Predictions of a model fitted to DFT for possibly hypothetical materials (not calculations):

ML-r²SCAN with HSE06 band edges run on tetragonal BaLa2In2O7 (P42/mnm, tetragonal), Y_Ba, in the growth that favours it most (remark: further charges may be stable) finished: defect formation energy E^f for a mid-gap Fermi level = 0.99 eV